Surrogate-model predictions

Calculations on SrPd2 (111) (Fd-3m) on top of NiMnSb (111) (F-43m) with ML-estimated r2SCAN+rVV10 yield a separation work of 2.34 J/m^2.
With ML-estimated r2SCAN+rVV10, we obtain for Pnma Cr3C2(001) on I4/mmm SrGa4(112) a separation work of 2.67 J/m^2.
Calculations on Y4C5 (010) (Pbam) on top of Ti5Si3 (0001) (P6_3/mcm) with ML-estimated r2SCAN+rVV10 yield a separation work of 3.9 J/m^2.
With ML-estimated r2SCAN+rVV10, we obtain for LaNi2 (110) (Fd-3m) on top of LaPd3 (110) (Pm-3m) a separation work of 3.06 J/m^2.
Calculations on P6/mmm ZrB2(10-11) on P63/mmc GaS(0001) with ML-estimated r2SCAN+rVV10 (remark: this method failed a lab check: work of separation) yield a separation work of 0.57 J/m^2.
Calculations on the interface between Mo (110) and SiC (110) (zinc blende type) with ML-estimated r2SCAN+rVV10 (remark: this method failed its lab check) yield an ideal work of separation (W_sep) of 4.04 J/m^2.
With ML-estimated r2SCAN+rVV10, we obtain for LaMg (100) (Pm-3m) on top of MgSiAs2 (101) (I-42d) (remark: this method failed a lab check: work of separation) a separation work of 2.35 J/m^2.
Calculations on I4/mmm Pt2Si(100) on C2/c Ta2O5(110) with ML-estimated r2SCAN+rVV10 (remark: this method failed a lab check: work of separation) yield a separation work of 1.12 J/m^2.